| Formula | Symmetry | Functional | Estimated electronic band gap [eV] |
|---|---|---|---|
| MgTi2Ir3 | P4/mmm | ML-r2SCAN | 0.00 |
| Ca8Ta3NbW4O24 | P21 | ML-r²SCAN+U | 1.57 |
| WSc4 | R-3m | ML-r²SCAN+rVV10 | 0.00 |
| Ca2IrSn8 | P4/mmm | ML-r2SCAN | 0.00 |
| Ac2(SO4)3 | R-3c | ML-r2SCAN | 6.32 |
| Y2RhIn | Cm | ML-r²SCAN+rVV10 | 0.00 |
| CaMg2CuHg6 | Cmcm | ML-r2SCAN | 0.00 |
| Y2NiRhAl4 | Amm2 | ML-r2SCAN | 0.00 |
| FeB2O6 | Immm | ML-r2SCAN | 0.53 |
| Pd2RuPt3Ge4 | P-4m2 | ML-r2SCAN | 0.00 |
| Sr2V3Pd12O25 | P1 | ML-r2SCAN | 0.00 |
| AgIn4F12 | I4/mmm | ML-r2SCAN | 0.00 |